{"compound": "CaY4Ge3O13", "space_group": "P63", "method": "ML-DFT-r2SCAN", "largest frequency gap in the phonon band structure [cm^-1]": 147}
{"compound": "Y8P3NS4", "space_group": "R-3m", "method": "ML-DFT-r2SCAN", "largest frequency gap in the phonon band structure [cm^-1]": 34}
{"compound": "calcium niobium iron fluoride (Ca3Nb3FeF23)", "space_group": "P21/m", "method": "ML-DFT-r2SCAN", "largest frequency gap in the phonon band structure [cm^-1]": 41}
{"compound": "Ca2AlSnSi2O9F", "space_group": "P1", "method": "ML-DFT-r2SCAN", "largest frequency gap in the phonon band structure [cm^-1]": 135}